Neither calculated nor measured, every value below is a machine-learned model's estimate of what the named method would find. Some random noise has been added.

As for a single Cr interstitial immediately neighbouring F on the O sublattice in TiO2 (I41/amd), the pair binding energy (energy of the isolated neutral defects minus that of the neutral pair) with ML-HSE06 comes out at about -0.06 eV.
System: Pd occupying one In site and one H atom in place of a host O atom in adjacent positions in the In2O3 lattice; functional: ML-HSE06; neutral-pair binding energy: 0.2 eV.
Modelling SnO2 with interstitial S sitting right next to vanadium at an interstitial site (remark: all defects neutral) with ML-HSE06, one finds that the defect-pair binding energy is 2.22 eV.
ML-HSE06 pair binding strength (energy by which the neutral pair lies below its separate neutral constituents) for Pt at an interstitial site with the Pt interstitial as its nearest neighbour in θ-Al2O3: 2.0 eV.
Turning to the 1NN complex of interstitial Zr with an extra vanadium atom between lattice sites in SiO2 (P3221), the ML-HSE06 neutral-pair binding energy amounts to 0.8 eV.
The ML-HSE06 data give the association energy (energy released on pairing, with all species neutral) for the Nb_La substitutional defect directly beside the Zr-on-La substitution in LaAlO3 (R-3c) as 0.6 eV.
In ML-HSE06, the defect-pair binding energy associated with the nearest-neighbour pair of Li substituting for Zn and the Mg_Ga substitutional defect in InGaZnO4 (P2/m) (remark: all defects neutral) is 0.7 eV.
